# Learned estimates of DFT results for real and hypothetical materials

monolayer ZrNCl on In(001) by ML-r2SCAN+rVV10 → unrelaxed interfacial cleavage energy 0.29 J m-2
MnFeF6 (P21/c) by ML-r2SCAN+U → formation energy -2.70 eV per atom
monoclinic Sc4BaK3AsSe7 (Cm), T = 300 K by ML-r2SCAN+rVV10 → isotopically pure lattice thermal conductivity 2.01 W/m-K
tetragonal CuTa (P4/nmm), Cu_Ta + Ta_Cu antisite pair, charge: 0 by ML-DFT-r2SCAN → energy cost of swapping two nearby atoms 1.67 eV